Machine-learning estimates, not calculations

At the estimated r²SCAN level, vanadium migration by the vacancy mechanism in TaN (P-6m2) (WC-type, on N's site, paired with a vacancy of N) shows a migration barrier of 4.77 eV.
According to ML-predicted HSE06, Ti on interstitial sites with charge 0 in AlN (wurtzite) has a diffusion barrier of 2.25 eV.
According to surrogate r2SCAN, Br on interstitial sites [-1] in zinc-blende ZnSe has a migration barrier of 0.87 eV.
At the estimated HSE06 level, substitutional Li on the B sublattice diffusing with a B vacancy in the -5 charge state in BN (zinc-blende) shows a migration energy of 3.16 eV.
At the ML-predicted r2SCAN level, Co_int in charge state +2 in rutile GeO2 shows a long-range migration barrier of 0.42 eV.
At the ML-predicted HSE06 level, vacancy-mediated Li_B (V_B partner) in the -3 charge state in zinc-blende BAs shows a kinetic barrier to long-range diffusion of 3.63 eV.
At the estimated HSE06 level, interstitially diffusing Co [+1] in LaAlO3 (R-3c) (rhombohedral) shows a migration enthalpy of 2.04 eV.
At the estimated r2SCAN level, N migration by the interstitial mechanism in Ga2O3 (C2/m) (β-phase, charge -3) shows a migration barrier of 1.52 eV.
At the ML-HSE06 level, Bi migration by the interstitial mechanism in HfSiO4 (I41/amd) (zircon-type, charge +5) shows an energy barrier for diffusion (excluding formation) of 1.65 eV.
According to ML-r2SCAN, Ru migration by the interstitial mechanism in HfO2 (Pca21) (polar orthorhombic, charge +2) has a long-range migration barrier of 3.05 eV.
According to surrogate HSE06, the F_As–V_As complex carrying total charge -1 in GaAs (zinc-blende) has a migration barrier of 2.52 eV.
At the ML-predicted HSE06 level, substitutional Fe on the Zr sublattice diffusing with a Zr vacancy [0] in ZrO2 (P21/c) (monoclinic) shows a migration barrier of 3.38 eV.